Learned estimates of DFT results for known or invented materials (not first-principles results):

Compound, Symmetry, Case, Theory, Result
La3CeO6, F-43m, -, ML-r2SCAN+U shifted to the HSE06 gap, Abbe number 30.1
tetragonal In4SnGePt5Rh5, I4/mmm, -, ML-r²SCAN, interband ε2 (0.5 eV) 47
trigonal Ca3Ni5O8, P3m1, temp. 300 K, ML-r2SCAN+U, heat capacity weighted anharmonic linewidth percent of frequency 2.47
LiCoF4, Cmmm, -, ML-r2SCAN+U, estimated least direct gap slope with log volume 0.14 eV